Estimated by a model fitted to DFT

formula & method & remark & work of separation W_sep [J/m²] \\
\hline
Ni3N(10-11) (P6_322)/LaTe(100) (Fm-3m) & surrogate r²SCAN+rVV10 & - & 2.46 \\
Zr5Al3C(10-10) (P6_3/mcm)/ScPd3(110) (Pm-3m) & surrogate r²SCAN+rVV10 & - & 3.91 \\
Cmcm InI(001) on P63/mmc MoTe2(0001) & surrogate r²SCAN+rVV10 & - & 0.29 \\
CuS2(100) (Pa-3)/PbTiO3(100) (Pm-3m) & surrogate r²SCAN+rVV10 & this method failed a lab check: work of separation & 0.82 \\